Rough figures, taken from calculations and perturbed at random

We ran approximate HSE06 on vanadium (V, which isn't a vacancy) on Si's site next to interstitial F in 4H-SiC [P63mc] and found that its pair binding energy for vanadium_{Si} (q = -1) + F_{i} (q = -1) → (vanadium_{Si}–F_{i}) (q = -2) (energy cost of separating the pair) is -0.19 eV.
We ran approximate HSE06 on Lu_{Hf}–Li_{i} in monoclinic hafnium oxide and found that its pair binding energy for Fermi level at the host's own trapped hole's level (energy cost of separating the pair) is 0.21 eV.